Values estimated by a neural network for real and hypothetical materials (not first-principles results).

At the ML-r2SCAN level, Pd2 Ru1 Y3 [P4/mmm, no. 123] shows an imaginary dielectric function ε2 (interband only) at 3 eV of 8.4.